Surrogate-model predictions

Formula; Theory; Remark; Result
P-4m2 Si3Ge(112) [diamond structure (110)] on Pa-3 SrN2O6(110); estimated r2SCAN+rVV10; -; ideal work of separation (W_sep) 1.01 J/m²
Ag(111) on top of SiO2(001) [P41212]; estimated r2SCAN+rVV10; this method failed a lab check: work of separation; ideal work of separation (W_sep) 0.95 J/m²
BiNbO4(010) on top of cubic CdS(110); estimated r2SCAN+rVV10; -; ideal work of separation (W_sep) 0.5 J/m²
Imma BaAg2(112) on P-3m1 ZrS2(0001); estimated r2SCAN+rVV10; this method failed a lab check: work of separation; ideal work of separation (W_sep) 1.2 J/m²
Ta2C(0001) on top of PdSi(011); estimated r2SCAN+rVV10; -; ideal work of separation (W_sep) 3.89 J/m²
Cmcm YGe(010) on Cmcm NiB(010); estimated r2SCAN+rVV10; -; ideal work of separation (W_sep) 2.42 J/m²
YF3(101) on top of CeO2(111); estimated r2SCAN+rVV10; -; ideal work of separation (W_sep) 0.91 J/m²
ThGe(100) on top of YBO3(100); estimated r2SCAN+rVV10; this method failed a lab check: work of separation; ideal work of separation (W_sep) 1.17 J/m²
Fm-3m Rh(100) on P4/mmm K2PtCl4(001); estimated r2SCAN+rVV10; this method failed a lab check: work of separation; ideal work of separation (W_sep) 0.33 J/m²
PdTe(10-10) on top of Bi2O2Se(103); estimated r2SCAN+rVV10; this method failed a lab check: work of separation; ideal work of separation (W_sep) 0.42 J/m²
I4/mmm SrGa4(112) on I-4 Ni3P(100); estimated r2SCAN+rVV10; -; ideal work of separation (W_sep) 2.49 J/m²
Sb(01-15) on top of Mo5Ge3(101); estimated r2SCAN+rVV10; -; ideal work of separation (W_sep) 2.13 J/m²
Ca(111) in contact with ZrO2(110) (polar orthorhombic hafnia type); estimated r2SCAN+rVV10; this method failed a lab check: a work of adhesion's change between two substrates; separation work 1.65 J/m²
ScNi2(100) on top of YbIn(100); estimated r2SCAN+rVV10; -; ideal work of separation (W_sep) 2.72 J/m²
Cu3Sn(021) on top of Fe(110); estimated r2SCAN+rVV10; -; ideal work of separation (W_sep) 3.07 J/m²
P4/mbm Nb3B2(111) on P63mc BeO(10-10); estimated r2SCAN+rVV10; this method failed a lab check: work of separation; ideal work of separation (W_sep) 2.16 J/m²